Learned estimates of DFT results.

At the ML-r2SCAN level, Ca2SeF2 (space group P-3m1) shows a bulk over shear modulus of 1.72.
According to ML-r2SCAN, GeRu2 (space group C2/c, monoclinic) has a bulk over shear modulus of 2.23.
According to ML-r2SCAN, DyAl2Si2 (space group P-3m1, trigonal) has a bulk over shear modulus of 1.79.
According to ML-r2SCAN, Sc2HfS5 (space group Cmcm, orthorhombic) has a bulk over shear modulus of 2.32.
According to ML-r2SCAN, SrMg8InAg5Ru2 (space group Cmmm, orthorhombic) has a bulk over shear modulus of 2.25.
According to ML-r2SCAN, Pt3NiIr2Fe3 (space group P-62m) has a bulk over shear modulus of 2.63.
At the ML-r2SCAN level, Fr2Rb4Sr3W6O24 (space group P-3m1, trigonal) shows a bulk over shear modulus of 2.25.
According to ML-r2SCAN, Sc2TiNi2Pd2As4 (space group Pm) has a bulk over shear modulus of 2.30.
At the ML-r2SCAN level, SrZn3Ga (space group I4mm) shows a bulk over shear modulus of 1.87.
At the ML-r2SCAN level, Pt4BeAl3 (space group I4/mmm, tetragonal) shows a bulk over shear modulus of 2.58.
According to ML-r2SCAN, LaCoRhGe2 (space group I-4m2, tetragonal) has a bulk over shear modulus of 1.82.
At the ML-r2SCAN+rVV10 level, C9H12Ag4O (space group Cmc21, orthorhombic) shows a bulk over shear modulus of 2.51.
At the ML-r2SCAN+rVV10 level, BiCuOS (space group P4/nmm, tetragonal) shows a bulk over shear modulus of 2.50.
At the ML-r2SCAN level, HoVSi (space group Pnma, orthorhombic) shows a bulk over shear modulus of 1.42.
According to ML-r2SCAN, Mg3Pd4Ga (space group I4/mmm, tetragonal) has a bulk over shear modulus of 4.32.
According to ML-r2SCAN, Ni5GaAs (space group P4/mmm, tetragonal) has a bulk over shear modulus of 2.27.
At the ML-r2SCAN level, YMnAs (space group I41md) shows a bulk over shear modulus of 1.57.
According to ML-r2SCAN, Zr5WZn4 (space group P4/mmm) has a bulk over shear modulus of 2.52.
According to ML-r2SCAN, NbAl10 (space group Fd-3m, cubic) has a bulk over shear modulus of 2.14.
According to ML-r2SCAN, TiTa2NiW2Al3 (space group Amm2, orthorhombic) has a bulk over shear modulus of 1.84.
At the ML-r2SCAN level, Ca2Pd2Au3Ga (space group P-4m2, tetragonal) shows a bulk over shear modulus of 4.76.
At the ML-r2SCAN level, AlCoF6 (space group R-3, rhombohedral) shows a bulk over shear modulus of 0.900.
According to ML-r2SCAN, Sr2PdPtZn (space group Imm2, orthorhombic) has a bulk over shear modulus of 2.26.
At the ML-r2SCAN level, NbIrGe (space group Pnma, orthorhombic) shows a bulk over shear modulus of 2.36.